scandium tantalum hydride Sc3TaH8 (No. 139), (112) facet | ML-r²SCAN | workfunction 3.14 eV